Surrogate-model predictions

ML-predicted r2SCAN+rVV10 predicts that NbN(10-10) (P-6m2) on top of YbSi₂(11-20) (P6/mmm) has a W_sep of 1.9 J/m2.
ML-predicted r2SCAN+rVV10 gives I41/amd LuPO4(100) on P63/mmc YCuO2(10-10) a W_sep of 0.7 J/m2.
ML-predicted r2SCAN+rVV10 predicts that ZnAs(100) (Pbca) on top of La₂O₃(01-11) (P-3m1) has a W_sep of 0.7 J/m2.
ML-predicted r2SCAN+rVV10 gives P42/ncm AuBr(001) on Pnnm OsSb2(101) a W_sep of 0.4 J/m2.
ML-predicted r2SCAN+rVV10 predicts that NdGa₂(10-11) (P6/mmm) on top of Nb₂AlC(0001) (P6₃/mmc) has a W_sep of 3.4 J/m2.
ML-predicted r2SCAN+rVV10 gives Ni₂In₃(10-10) (P-3m1) on top of PdGe(111) (Pnma) a W_sep of 2.3 J/m2.
ML-predicted r2SCAN+rVV10 predicts that Mo(110) on TiAl-ended Ti3AlC(111) (antiperovskite structure) (remark: this method has passed no lab check, and failed one on pairs that react) has a W_sep of 5.2 J/m2.
ML-predicted r2SCAN+rVV10 predicts that Nb₅Se₄(100) (I4/m) on top of MgAl₂Se₄(0001) (R-3m) (remark: this method failed a lab check: work of separation) has a W_sep of 0.2 J/m2.
ML-predicted r2SCAN+rVV10 gives Nb₂C(100) (Pnma) on top of Ta₅B₆(010) (Cmmm) a W_sep of 4.4 J/m2.
ML-predicted r2SCAN+rVV10 predicts that HfSi₂(021) (Cmcm) on top of YGe₃(001) (Cmcm) has a W_sep of 1.8 J/m2.
ML-predicted r2SCAN+rVV10 predicts that WC(10-10) (P-6m2) on top of LaOF(100) (P4/nmm) (remark: this method failed a lab check: work of separation) has a W_sep of 0.9 J/m2.
ML-predicted r2SCAN+rVV10 predicts that LuIr₂(100) (Fd-3m) on top of Sc₄C₃(100) (I-43d) (remark: this method failed a lab check: work of separation) has a W_sep of 3.6 J/m2.